Estimates for ideal, clean interfaces

Compound; Functional; Interfacial work of separation [J/m2]
hexagonal WN(101̄0) covered by C11b TaNi₂(001); ML-predicted r2SCAN+rVV10; 3.1